{"compound": "a-S₄₁Te₃₈Si₂₁", "method": "ML-r2SCAN with HSE06's shift", "remark": "a learned potential made the glass; this method failed a lab check", "estimated Tauc optical gap [eV]": 0.94}
{"compound": "a-Sr₀.₆₂Hf₀.₃₈O₁.₂₈N₀.₀₇", "method": "ML-r2SCAN with HSE06's shift", "remark": "a learned potential made the glass; this method failed a lab check", "estimated Tauc optical gap [eV]": 4.28}
{"compound": "amorphous Nb68Ge23Si9 oxide", "method": "ML-r2SCAN with HSE06's shift", "remark": "a learned potential made the glass; this method failed a lab check", "estimated Tauc optical gap [eV]": 4.37}
{"compound": "a-Se₅₂P₃₁As₁₇", "method": "ML-r2SCAN with HSE06's shift", "remark": "a learned potential made the glass; this method failed a lab check", "estimated Tauc optical gap [eV]": 1.57}
{"compound": "a-Si₀.₈La₀.₁₄B₀.₀₆O₁.₀₉N₀.₅₄", "method": "ML-r2SCAN with HSE06's shift", "remark": "a learned potential made the glass; this method failed a lab check", "estimated Tauc optical gap [eV]": 5.21}
{"compound": "a-SiO₂–Y₂O₃ (72.6 mol% SiO₂, 27.4 mol% Y₂O₃)", "method": "ML-r2SCAN with HSE06's shift", "remark": "a learned potential made the glass; this method failed a lab check", "estimated Tauc optical gap [eV]": 6.40}
{"compound": "a-Al₂O₃–HfO₂–ZrO₂ (25 mol% Al₂O₃, 48.8 mol% HfO₂, 26.2 mol% ZrO₂)", "method": "ML-r2SCAN with HSE06's shift", "remark": "a learned potential made the glass; this method failed a lab check", "estimated Tauc optical gap [eV]": 5.47}
{"compound": "a-Si₀.₆₃Y₀.₁₉Ca₀.₁₈O₁.₁₇N₀.₃₇", "method": "ML-r2SCAN with HSE06's shift", "remark": "a learned potential made the glass; this method failed a lab check", "estimated Tauc optical gap [eV]": 5.18}
{"compound": "amorphous N81P11K8 oxide", "method": "ML-r2SCAN with HSE06's shift", "remark": "a learned potential made the glass; this method failed a lab check", "estimated Tauc optical gap [eV]": 4.45}
{"compound": "a-Nb₂O₅–TiO₂–WO₃–SiO₂ (29.9 mol% Nb₂O₅, 37.7 mol% TiO₂, 22.1 mol% WO₃, 10.4 mol% SiO₂)", "method": "ML-r2SCAN with HSE06's shift", "remark": "a learned potential made the glass; this method failed a lab check", "estimated Tauc optical gap [eV]": 4.09}
{"compound": "amorphous As36Ge24Se40", "method": "ML-r2SCAN with HSE06's shift", "remark": "a learned potential made the glass; this method failed a lab check", "estimated Tauc optical gap [eV]": 1.16}
{"compound": "a-Si₀.₆₂Mg₀.₁₇Y₀.₁₁Al₀.₁O₁.₁₅N₀.₃₈", "method": "ML-r2SCAN with HSE06's shift", "remark": "a learned potential made the glass; this method failed a lab check", "estimated Tauc optical gap [eV]": 5.30}